# Learned estimates of DFT results for possibly hypothetical materials

Calculations on C₃H₁₀CdCl₂O₂S [Pna2₁] with ML-r2SCAN+rVV10 yield a density ρ of 2.20 g/cm3.

Calculations on Y₆Au₅ [Immm] with ML-r2SCAN yield a plasmonic FOM (−Re ε/Im ε) at 633 nm of 0.74.

With ML-r2SCAN, we obtain for Ba₁₁Ir₄P₂₄ [I4₁/a] (at 300 K) a median τph (heat carriers) of 11.9 ps.

Calculations on La2Cu [I4/mmm] with ML-r2SCAN yield an elastic tensor component C11 of 69 GPa.